Estimated by a model fitted to DFT

{"compound": "tetragonal Ba₂Nb₅O₉ (001) deposited on B1 NdS (100)", "method": "ML-predicted r2SCAN+rVV10", "work of separation [J/m²]": 2}
{"compound": "hexagonal Zn (10-10) deposited on hexagonal Nb₃S₄ (10-10)", "method": "ML-predicted r2SCAN+rVV10", "work of separation [J/m²]": 1.5}
{"compound": "orthorhombic perovskite-structured LaInO₃ (010)/Fe (110) interface", "method": "ML-predicted r2SCAN+rVV10", "remark": "this method failed a lab check: a work of adhesion's change between two substrates", "work of separation [J/m²]": 2.4}
{"compound": "face-centered cubic Rh (111) deposited on rhombohedral AlF₃ (0001)", "method": "ML-predicted r2SCAN+rVV10", "remark": "this method failed a lab check: work of separation", "work of separation [J/m²]": 0.4}
{"compound": "I4/mmm TiAl3(101) on Pnma SrCO3(101)", "method": "ML-predicted r2SCAN+rVV10", "remark": "this method failed a lab check: work of separation", "work of separation [J/m²]": 0.8}
{"compound": "Pm-3m BaMoO3(111) on P4/mmm TiAl(101)", "method": "ML-predicted r2SCAN+rVV10", "work of separation [J/m²]": 3.3}
{"compound": "γ-Ni (111) deposited on orthorhombic AlGaN₂ (010) [wurtzite (10-10)]", "method": "ML-predicted r2SCAN+rVV10", "remark": "this method failed a lab check: work of separation", "work of separation [J/m²]": 2.4}
{"compound": "body-centered cubic Mo (100) deposited on L12 Ni₃Si (100)", "method": "ML-predicted r2SCAN+rVV10", "work of separation [J/m²]": 5}